ML estimates for real and hypothetical materials.

Q: What does ML-r²SCAN give for GaScSi (space group C2/m)?
A: The G is 55 GPa.